Approximate values from a learned model for materials that may not exist (not first-principles results)

Compound & Theory & Remark & E$_{c}$ − E$_{F}$ at the interface [eV] \\
\hline
ML α-In$_{2}$Se$_{3}$ (octahedral In down) supported on Rh (100) & ML-r²SCAN+rVV10 with HSE06 band edges & this method failed a lab check & -0.05 \\
ML h-BN supported on Tl (10-10) & ML-r²SCAN+rVV10 with HSE06 band edges & this method failed a lab check & 2.29 \\
ML MoSSe (Se side down) supported on Mo (100) & ML-r²SCAN+rVV10 with HSE06 band edges & this method failed a lab check & 0.82 \\
ML WS$_{2}$ supported on ZrSiS & ML-r²SCAN+rVV10 with HSE06 band edges & this method failed a lab check & 1.09 \\
ML TiS$_{3}$ supported on Ca$_{2}$N & ML-r²SCAN+rVV10 with HSE06 band edges & this method failed a lab check & 0.13 \\
monolayer SnS2 on Nb(110) & ML-r²SCAN+rVV10 with HSE06 band edges & this method failed a lab check & 1.06 \\
ML GaSe supported on Ru (11-20) & ML-r²SCAN+rVV10 with HSE06 band edges & this method failed a lab check & 1.04 \\
monolayer PtTe2 on W(100) & ML-r²SCAN+rVV10 with HSE06 band edges & this method failed a lab check & 1.22 \\
ML MoTe$_{2}$ supported on TiSe$_{2}$ & ML-r²SCAN+rVV10 with HSE06 band edges & this method failed a lab check & 1.38 \\
ML GaSe supported on Re (10-10) & ML-r²SCAN+rVV10 with HSE06 band edges & this method failed a lab check & 1.12 \\
ML GaTe supported on Pb (100) & ML-r²SCAN+rVV10 with HSE06 band edges & this method failed a lab check & 0.49 \\
ML HfSe$_{2}$ supported on Td-WTe$_{2}$ & ML-r²SCAN+rVV10 with HSE06 band edges & this method failed a lab check & 0.22 \\